- La4IrRh3 (P4/nmm): ML-r²SCAN ε″ (interband, 0.75 eV) 46.3
- VGe (#19): ML-r²SCAN ε″ (interband, 0.75 eV) 42.2
- Ca₂Ni₃Zn₂ (#12): ML-r²SCAN ε″ (interband, 0.75 eV) 42.6
- Er₃Ni₄Ge₄ (#31): ML-r²SCAN ε″ (interband, 0.75 eV) 27.7
- LaNiRhSb₂ (#129): ML-r²SCAN ε″ (interband, 0.75 eV) 34.7
- BaNi2Ir (R3m): ML-r²SCAN ε″ (interband, 0.75 eV) 36.1
- La₂InCaMg (#123): ML-r²SCAN ε″ (interband, 0.75 eV) 43.9
- Zr₉Al₅Ir₂Rh₂ (#166): ML-r²SCAN ε″ (interband, 0.75 eV) 48.4
- HfRhAg₂ (#156): ML-r²SCAN ε″ (interband, 0.75 eV) 36.9
- Nb₂CdInAg₄Pd₄ (#12): ML-r²SCAN ε″ (interband, 0.75 eV) 42.3
- CaSc₂Cd₃SiPd₉ (#44): ML-r²SCAN ε″ (interband, 0.75 eV) 48.2
- Cu₄Si₄Al (#139): ML-r²SCAN ε″ (interband, 0.75 eV) 56
- TbZnSb (P63/mmc): ML-r²SCAN ε″ (interband, 0.75 eV) 15.0
- SrAl₄Pt₄Rh₃Au₃ (#42): ML-r²SCAN ε″ (interband, 0.75 eV) 44.0
- Pt₂AgZn₂ (#127): ML-r²SCAN ε″ (interband, 0.75 eV) 32.9
- In₈Sn₃AsTe₄ (#166): ML-r2SCAN+rVV10 ε″ (interband, 0.75 eV) 23.9
- NiRuP (#62): ML-r²SCAN ε″ (interband, 0.75 eV) 38.5
- MoSi₃ (#11): ML-r²SCAN ε″ (interband, 0.75 eV) 10.4
- Ti₃TaCo (#12): ML-r²SCAN ε″ (interband, 0.75 eV) 58
- NdAuGa₃ (#107): ML-r²SCAN ε″ (interband, 0.75 eV) 40.8
- CaSc₂Al₅ (#71): ML-r²SCAN ε″ (interband, 0.75 eV) 34.6
- Nb₄InB₂Te (#187): ML-r²SCAN ε″ (interband, 0.75 eV) 37.0
- La₂SrSi (#38): ML-r²SCAN ε″ (interband, 0.75 eV) 31.1
- Nb₅Si (#189): ML-r²SCAN ε″ (interband, 0.75 eV) 74
- LaZrAu₄Si₄ (#123): ML-r²SCAN ε″ (interband, 0.75 eV) 37.5
- Ca₂Ag₄GaIn₃ (#115): ML-r²SCAN ε″ (interband, 0.75 eV) 39.1
- PuSe (I41md): ML-r²SCAN ε″ (interband, 0.75 eV) 25.8
- Ca₃In₂BiSb (#115): ML-r2SCAN+rVV10 ε″ (interband, 0.75 eV) 8.7
- TiHf2Ga3 (Cmmm): ML-r²SCAN ε″ (interband, 0.75 eV) 27.8
- Mg5O2Sn (Immm): ML-r²SCAN ε″ (interband, 0.75 eV) 20.3
- PdRh₂B₂N (#139): ML-r²SCAN ε″ (interband, 0.75 eV) 19.3
- IrV₂Cu (#225): ML-r²SCAN ε″ (interband, 0.75 eV) 64